Machine-learning estimates, not calculations

We ran ML-predicted HSE06 on interstitial C next to interstitial Cr in monoclinic HfO2 in P21/c and found that its complex binding energy, C_i(+1) + Cr_i(+1) → C_i–Cr_i(+2) is 0.84 eV.
We ran ML-HSE06 on Re on C's site next to Si on C's site in 4H-SiC and found that its neutral binding energy is 0.26 eV.